Surrogate-model predictions for known or invented materials (not calculations):

orthorhombic Ca<sub>2</sub>ZnZrS<sub>5</sub> [Cmc2<sub>1</sub>, orthorhombic] by ML-r2SCAN meta-GGA -> static dielectric constant ε<sub>0</sub> 29